# Output of a DFT surrogate for real and hypothetical materials (not first-principles results)

## Ir₂SrAs₂ [P3₂21]
ML-r²SCAN+rVV10 results
predicted band gap: 0.29 eV

## MgSe(100) on a Ca₂PBr(0001) (R3̄m) substrate
ML-r²SCAN+rVV10 with HSE06 band edges results
valence offset (film less substrate): -0.46 eV

## YMg3Al8Sn12 [P1]
ML-r²SCAN+rVV10 results
shear modulus: 19.1 GPa

## V₁₂Ag₁₁RbF₇₂ [C2/m]
ML-HSE06 hybrid DFT results
predicted band gap: 2.05 eV